Machine-learning estimates.

ML-r2SCAN meta-GGA run on Eu₂AcS₃ (P3̄m1), (101̄3) face finished: surface energy σ = 0.73 J/m²
ML-r²SCAN+rVV10 run on GdScBr₆ (C2), (101) face finished: surface energy σ = 0.19 J/m²
ML-r2SCAN meta-GGA run on HfVFeCoPd₂ (P4/nmm), (110) face finished: surface energy σ = 2.01 J/m²
ML-r2SCAN meta-GGA run on Sr₅Fe₅O₁₄ (Pmmm), (010) face finished: surface energy σ = 1.12 J/m²
ML-r2SCAN meta-GGA run on CsRh₄As₁₂ (Im3̄), (100) face finished: surface energy σ = 0.69 J/m²
ML-r2SCAN meta-GGA run on TiNiSi-type MnCoGe, (100) face finished: surface energy σ = 1.50 J/m²
ML-r²SCAN+rVV10 run on Pb₃VS₆ (Cmc2₁), (130) face finished: surface energy σ = 0.30 J/m²
ML-r2SCAN meta-GGA run on Hf₂TiO₆ (P1̄), (001) face finished: surface energy σ = 1.06 J/m²